{"formula": "orthorhombic AgCsSe3Th", "sg": "Cmcm", "xc": "ML-r²SCAN+rVV10", "predicted smallest valence-to-conduction band separation at the same k-point [eV]": 2.4}
{"formula": "triclinic Cr3MnO24P6S2", "sg": "P1", "xc": "ML-r²SCAN+U", "predicted smallest valence-to-conduction band separation at the same k-point [eV]": 1.3}
{"formula": "monoclinic magnesium orthotellurate (Mg3TeO6)", "sg": "P21/c", "xc": "ML-r²SCAN", "predicted smallest valence-to-conduction band separation at the same k-point [eV]": 4.1}
{"formula": "monoclinic As2CsRbS4", "sg": "C2", "xc": "ML-r²SCAN+rVV10", "predicted smallest valence-to-conduction band separation at the same k-point [eV]": 2.1}